Machine-learning estimates, not calculations

Formula & Symmetry & System & Theory & Result \\
\hline
baddeleyite-type HfO2 & - & nearest-neighbor pair of an O atom at an interstitial site and a Na_Hf substitution & surrogate HSE06 & binding energy when E_F lies at mid-gap 0.04 eV \\
4H-SiC & - & F on C's site next to interstitial Cl & surrogate HSE06 & binding energy at E_F = the valence band's top -0.01 eV \\
monoclinic ZrO2 & - & complex of W substituting for Zr and a single N atom replacing O at nearest-neighbour separation & ML-HSE06 & binding energy with the Fermi level at the host's own trapped hole's level -1.51 eV \\
h-BN & P63/mmc & 1NN complex of the Al_B substitutional defect with Sn substituting for B & estimated HSE06 & binding energy of the complex formed via Al_B(0) + Sn_B(+1) → Al_B–Sn_B(+1) 0.11 eV \\
wurtzite GaN & - & nearest-neighbor pair of a Re atom occupying a Ga site and Ca substituting for Ga & surrogate HSE06 & fixed-charge binding energy for Ca_Ga(-1) + Re_Ga(+1) → Ca_Ga–Re_Ga(0) 0.74 eV \\
cubic InP & F-43m & nearest-neighbour pair of the Se_P substitutional defect and a single F interstitial & ML-estimated HSE06 & binding energy with the Fermi level at mid-gap 0.43 eV \\
θ-Al2O3 & - & Sb at an Al site paired with an extra, interstitial F atom & estimated HSE06 & binding energy (positive if they attract) (Sb_Al(+2) + F_i(0) → Sb_Al–F_i(+2)) 0.03 eV \\
anatase TiO2 & - & C atom occupying an O site next to a Li_Ti substitution & ML-HSE06 & binding energy (positive if they attract) (C_O(+1) + Li_Ti(-3) → C_O–Li_Ti(-2)) 0.69 eV \\
alpha-quartz SiO₂ & P3₂21 & pair made of vanadium in an interstitial position and substitutional Zr on the Si site & ML-predicted HSE06 & binding energy (positive if they attract) (Zr_Si(0) + vanadium_i(+2) → Zr_Si–vanadium_i(+2)) 0.3 eV \\
monoclinic Ga2O3 & - & Ag replacing a Ga atom paired with a Mo atom occupying a Ga site & estimated HSE06 & binding energy (attraction positive) for Ag_Ga(0) + Mo_Ga(+3) → Ag_Ga–Mo_Ga(+3) 0.35 eV \\
silicon & - & 1NN complex of an interstitial H atom with one La atom in place of a host Si atom & estimated HSE06 & binding energy (positive if they attract) (La_Si(-1) + H_i(+1) → La_Si–H_i(0)) 1.49 eV \\
InGaZnO4 & P2/m & substitutional I on the O site with the Mg_Ga substitutional defect as its nearest neighbour, an ordered alloy & surrogate HSE06 & energy released by the reaction I_O(+1) + Mg_Ga(0) → I_O–Mg_Ga(+1) 1.16 eV \\
diamond-cubic Ge & Fd-3m & F on Ge's site next to interstitial vanadium (V, which isn't a vacancy) & estimated hybrid DFT (HSE06) & E$_{b}$ (n-type limit, E$_{F}$ = E$_{c}$, > 0 is attractive) 2.01 eV \\
C & Fd-3m & Ga in place of one C atom next to an O atom occupying a C site & surrogate HSE06 & binding energy with the Fermi level at mid-gap 3.64 eV \\
SiGe, ordered as zinc blende (the real alloy is random) & - & single Bi atom replacing Si adjacent to a single Sb atom replacing Si & surrogate HSE06 & E_B (neutral) 0.34 eV \\
bulk 2H-WSe2 & - & complex of calcium replacing a tungsten atom and a tin atom occupying a tungsten site & ML-predicted HSE06 & E_B (neutral) 0.72 eV \\